Q: What does ML-r²SCAN give for La8Zr8Pt8CN7 (space group I-4m2)?
A: The cohesion energy calculated with SO coupling is 6.32 eV/atom.